Estimates only: a machine-learned model predicted what each named method would give, and no value below is a calculation or measurement. Some random noise has been added.

For a single S interstitial and an extra Cr atom between lattice sites on neighbouring sites in Si2N2O (Cmc21), the neutral complex binding energy at the ML-predicted HSE06 level of theory is about 4.72 eV.
The ML-predicted HSE06 functional places the pairwise binding energy for a pair of adjacent defects in monoclinic HfO2 comprising Li at an interstitial site and the Bi_O substitutional defect (remark: all defects neutral) at about 2.4 eV.
For the bulk-to-interface transfer energy (dopant energy at the best interface site minus that in the semiconductor) for a substitutional Te atom in the interfacial region of Ta2Si/Si(001) (remark: an idealized interface), the ML-predicted r2SCAN value is about -1.5 eV.
This section concerns Pd(001) on BaO-ended BaTiO3(001) (cubic perovskite structure) with Mn impurities at 1.3e15 cm⁻² trapped beneath the film (remark: this method failed a lab check: a work of adhesion's change between two substrates), whose interfacial work of separation in ML-predicted r2SCAN+rVV10 is 1.5 J/m2.
The ML-predicted HSE06 number for the pair binding energy (neutral charge states, negative if unbound) of a single Ag interstitial paired with the Mg-on-La substitution at nearest-neighbour distance in La2O3 is 4.59 eV.
Property: dopant segregation energy; system: the Ru (hcp)/Si(110) interface with Al on a host lattice site (remark: an idealized interface); ML-predicted r2SCAN value: -1.53 eV.
Property: segregation energy; system: an interface between HfZn2 (relaxed from COD 7221109) and Si(001) containing the N_Si substitutional defect (remark: an idealized interface); ML-predicted r2SCAN value: about -2.4 eV.
What does ML-predicted HSE06 give for the pair binding energy of SiGe, ordered as zinc blende (the real alloy is random) with a single F interstitial sitting right next to an extra F atom between lattice sites (remark: all defects neutral)? 1.0 eV.
The ML-predicted HSE06 value of the pair dissociation energy (energy needed to split the neutral pair into isolated neutral defects) for one Zr atom in an interstitial position adjacent to the H-on-S substitution in bulk 2H-WS2 is 2.08 eV.
ML-predicted HSE06 puts the defect-defect binding energy for the Sc interstitial as a nearest neighbour of the Ti-on-Si substitution in Si (remark: all defects neutral) at 1.4 eV.
Within ML-predicted HSE06, the pair binding energy for the nearest-neighbour configuration of a single Nb adatom and an adsorbed W atom in monolayer WSe2 (remark: all defects neutral) comes to 0.7 eV.
With the ML-predicted HSE06 functional, the binding energy (energy released when two neutral defects form a neutral pair) for W at an interstitial site next to the Fe-on-Si substitution in Si (Fd-3m) works out to 2.51 eV.
Method: ML-predicted r2SCAN; property: segregation energy per atom (most stable interface position minus a position inside the semiconductor); structure: the NbCr2/Si(111) interface with a single W interstitial (remark: an idealized interface); value: -2.4 eV.
